Properties predicted by machine learning for possibly hypothetical materials (not simulated directly):

- ML α-In$_2$Se$_3$ (tetrahedral In down)/ZrN(100): ML-r2SCAN+rVV10 with HSE06 band edges (remark: this method failed a lab check) barrier height Φ$_{Bn}$ -0.02 eV
- ML HfSe$_2$/Pt(111): ML-r2SCAN+rVV10 with HSE06 band edges (remark: this method failed a lab check) barrier height Φ$_{Bn}$ 0.49 eV
- ML MoTe$_2$/1T-TaS$_2$: ML-r2SCAN+rVV10 with HSE06 band edges (remark: this method failed a lab check) barrier height Φ$_{Bn}$ 1.16 eV
- monolayer Bi2Te3 on Ag(100): ML-r2SCAN+rVV10 with HSE06 band edges (remark: this method failed a lab check) barrier height Φ$_{Bn}$ -0.81 eV
- ML ZrS$_3$/Au(110): ML-r2SCAN+rVV10 with HSE06 band edges (remark: this method failed a lab check) barrier height Φ$_{Bn}$ 0.11 eV
- ML PdS$_2$/Ag(111): ML-r2SCAN+rVV10 with HSE06 band edges (remark: this method failed a lab check) barrier height Φ$_{Bn}$ 0.44 eV
- ML SnO/Pd(100): ML-r2SCAN+rVV10 with HSE06 band edges (remark: this method failed a lab check) barrier height Φ$_{Bn}$ 2.08 eV
- ML PdSe$_2$/Ag(110): ML-r2SCAN+rVV10 with HSE06 band edges (remark: this method failed a lab check) barrier height Φ$_{Bn}$ 0.69 eV